Predictions of a model fitted to DFT for known or invented materials (not calculations)

Pd4Ag22InZn9Ca2 (space group R3m, No. 160) was studied in ML-DFT-r2SCAN, where its unscreened Drude ħω_p equals 5.39 eV.